# Neural-network predictions for real and hypothetical materials (not first-principles results)

ML-r2SCAN+rVV10 with HSE06 band edges run on Ta2N(10-10) (P-31m)/LiTa3O8(010) (C2/c) interface (remark: this method failed a lab check) finished: Schottky barrier to the conduction band = 0.53 eV
ML-r2SCAN with HSE06 band edges run on Os2Si3 (Pbcn), As on Si's site (remark: further charges may be stable) finished: (+/0) CTL above the VBM = 1.41 eV
ML-r2SCAN meta-GGA run on (110) orthorhombic Mo8TaTi3 surface (Immm) finished: work function Φ = 4.00 eV
ML-r2SCAN meta-GGA run on (111) tetragonal Ga2LiZn surface (P4/mmm) finished: E_surf = 0.58 J/m^2
ML-HSE06 hybrid DFT run on monoclinic AgCaLaTe3 (P2_1/m) finished: clamped-ion dielectric permittivity ε(∞) = 7.78
ML-r2SCAN meta-GGA run on Sn3(AlO3)2 (I-43m) finished: m_e* = 0.79 m0
ML-r2SCAN meta-GGA run on KBa2Nb3O10 (P4/mmm) finished: effective mass of holes = 2.81 m0
ML-r2SCAN meta-GGA run on SiO2/HfO2 (amorphous, oxide dipole layer with Ca/Ge = 50/50) (remark: a learned potential made the glass; this method failed a lab check; the HfO2 is largely crystalline) finished: V_t shift = -0.467 V
ML-r2SCAN meta-GGA run on WNi4 on CdTe(001) finished: interfacial energy = 1.14 J/m^2
ML-r2SCAN+rVV10 run on glassy Ti0.48Hf0.38Al0.14O1.93 (remark: a learned potential made the glass) finished: formation energy E_f = -3.46 eV atom⁻¹
ML-r2SCAN meta-GGA run on (0001) trigonal CsF30In4Li2Rh5 surface (P-3) finished: ionization potential (IP) = 5.96 eV
ML-r2SCAN with HSE06 band edges run on SrSi on GaN(000-1) (remark: this method failed a lab check) finished: Schottky barrier to the conduction band = 1.29 eV